Surrogate-model predictions

Q: What does ML-HSE06 give for the La_Hf-V_Hf pair in monoclinic HfO2 (remark: shallow levels aren't counted)?
A: The E(-3/-5) − E_VBM is 2.56 eV.